Rough figures, taken from calculations and perturbed at random.

Next is Na as an interstitial at the interface of Si on Si0.75Ge0.25(001) (0.83×10¹⁴ per cm²) (remark: the alloy is an ordered stand-in), where approximate r²SCAN puts the segregation energy (from the interior of Si0.75Ge0.25) at about 0.0 eV.
What does approximate r²SCAN give for the upper bound on the migration barrier (in all three dimensions) of vacancy-mediated gallium diffusion on the tantalum sublattice in WC-type TaN? 4.41 eV.
With approximate HSE06+SOC, the shift of the electron barrier for As for Si in the film (site 3, with 7 Ti and 2 Si as neighbours) at a contact of amorphous Ti0.50(Si,Ge)0.50 on Si0.5Ge0.5, sample 2 is 0.0 eV.
Entry for NiAs-type RhTe(10-10) grown on cubic GaAs(110) (remark: this method failed a lab check: work of separation): approximate r²SCAN+rVV10 work of separation = 1.11 J/m².
We consider migration of the beryllium interstitial in zinc-blende AlAs (charge state +2), for which the approximate HSE migration barrier (in all three dimensions) is about 1.3 eV.
The approximate r²SCAN+rVV10 with HSE06 band edges prediction for the hole barrier of monoclinic HfSe₃(001) contacted by hexagonal Ru(10-11) (remark: this method failed a lab check: a barrier's change between two metals on one substrate) is about 0.8 eV.
Approximate r²SCAN+rVV10 work of separation for rhombohedral MoB₂(10-14) grown on tetragonal Zr₃GeO₈(101) (remark: this method failed a lab check: work of separation): 1.27 J/m².
